# Surrogate-model predictions (not calculations)

According to ML-r2SCAN, YbPdNi₂ (space group #74) has a r.m.s. Fermi speed of 1.73 ×10⁵ m/s.